A fitted model's guesses for known or invented materials (not calculations):

CrOH (Pmn21) was studied in ML-r2SCAN+U, where its bulk modulus (K) equals 152 GPa.

Within ML-r2SCAN+rVV10, C28H22N2Pr2O18 (P-1) is found to have a bulk modulus (K) of 21 GPa.

Within ML-r2SCAN+U, MnGa2TeO8 (Cmmm) is found to have a bulk modulus (K) of 210 GPa.

intermetallic Pt2PdAl (P4/mmm) was studied in ML-r²SCAN, where its bulk modulus (K) equals 222 GPa.

RbBa2Y6Sc9Pt14 (Pnma) was studied in ML-r²SCAN, where its bulk modulus (K) equals 62 GPa.

Within ML-r²SCAN, intermetallic Sr3Pd7Ru2 (P-62m) is found to have a bulk modulus (K) of 103 GPa.

intermetallic La4Pd3Zn (Pmm2) was studied in ML-r²SCAN, where its bulk modulus (K) equals 60 GPa.

Within ML-r²SCAN, the strontium calcium molybdenum oxide Sr2CaMoO6 (C2) is found to have a bulk modulus (K) of 115 GPa.

In2Ni3RhGe4 (C2/m) was studied in ML-r²SCAN, where its bulk modulus (K) equals 123 GPa.

Within ML-r²SCAN, NbCo2Ga3 (P4/mmm) is found to have a bulk modulus (K) of 166 GPa.

Within ML-r²SCAN, the vanadium oxide V7O8 (I-42m) is found to have a bulk modulus (K) of 188 GPa.

Within ML-r²SCAN, AgIn(WO4)2 (C2/m) is found to have a bulk modulus (K) of 100 GPa.